Machine-learning estimates, not calculations

ML-estimated r²SCAN+rVV10 predicts that hexagonal Pt₂Si₃(0001)/1:2 ordered perovskite Ba₃MgNb₂O₉(112̄0) (remark: this method failed a lab check: work of separation) has an interfacial work of separation of 1.3 J/m^2.